Surrogate-model predictions

TiO2 (space group P42/mnm), Zn hopping via vacancies, rutile, on Ti's site, paired with a vacancy of Ti, charge -6 | surrogate r2SCAN | migration barrier 1.54 eV
YOF (space group R-3m), interstitial Sb diffusion, rhombohedral, charge +3 | surrogate r2SCAN | diffusion barrier 1.94 eV